# A fitted model's guesses for real and hypothetical materials (not first-principles results)

Calculations on a neutral Cd vacancy in Cd3Mg7Cl16 [P-1] (under cadmium-rich conditions) with ML-r²SCAN+rVV10 yield a defect formation energy of -0.42 eV. With ML-HSE06 + SOC, we obtain for In0.125Al0.1875Ga0.6875Sb/InAs0.75P0.25 on GaAs(001) (remark: this method failed a lab check) a VBO (first layer − the second layer) of 0.91 eV. Calculations on Ti2GaB [P6_3/mmc] with ML-PBEsol yield a formation energy from the elements of -0.58 eV/atom. Calculations on LaGa0.25In0.75O3/KTa0.5Nb0.5O3 on BaTiO3(001) with an ML model of a dielectric-dependent hybrid + SOC (remark: this method failed a lab check) yield a VBO (first layer − the second layer) of 0.17 eV. With ML-r2SCAN, we obtain for Fr3MnH5 [I4/mcm] (T = 300 K) a phonon thermal conductivity of the isotopically pure crystal of 0.91 W m⁻¹ K⁻¹. Calculations on AlAs1−xSbx (x = 0.625)/InAs1−xPx (x = 0.1875), pseudomorphic on InSb(001) with ML-HSE06 + SOC (remark: this method failed a lab check) yield a CBO (second layer − the first layer) of -0.99 eV. Calculations on the (100) surface of CaBiO2F [P21/m] with ML-r2SCAN yield an ionization potential of 5.80 eV. With ML-r2SCAN, we obtain for Ra5Sr6Ca4O30 [P-1] (remark: without LO-TO splitting) a highest Γ-point phonon frequency of 942 cm-1. With ML-r²SCAN+rVV10, we obtain for C10H10Sc2N4 [P2_1/m] an effective mass of holes of 2.76 mₑ. Calculations on a (10-14)-oriented surface of CaCN2 [R-3m] with ML-r²SCAN+rVV10 yield an ionization potential of 4.94 eV. With ML-r2SCAN, we obtain for the a-SiO2/tantalum oxide/a-HfO2 heterostructure with an interlayer cation sheet density of 3.6×10¹⁴ cm⁻² (remark: a learned potential made the glass; this method failed a lab check; the HfO2 is largely crystalline) a Vt shift of -0.220 V. With ML-r²SCAN with HSE06 band edges, we obtain for In incorporated on the Si sublattice in Cu2CdSiSe2S2 [C2] (remark: further charges may be stable) a (0/−) level relative to the valence band maximum of 0.13 eV. With ML-HSE06 + SOC, we obtain for InAs/InxAl1−xAs (x = 0.6875), pseudomorphic on GaAs(001) (remark: this method failed a lab check) a VBO (first layer − the second layer) of 0.26 eV. With ML-r²SCAN+rVV10, we obtain for Na5AgAs2 [P63/mmc] (at 300 K) a phonon thermal conductivity of the isotopically pure crystal of 1.27 W m⁻¹ K⁻¹. With ML-r2SCAN, we obtain for MgMn3Te4 [Amm2] a r2SCAN-calculated ε_inf of 6.32. Calculations on Ni4B3 on an AlGaAs2 (001) substrate with ML-r²SCAN with HSE06 band edges (remark: this method failed a lab check) yield a ΦBn of 0.91 eV.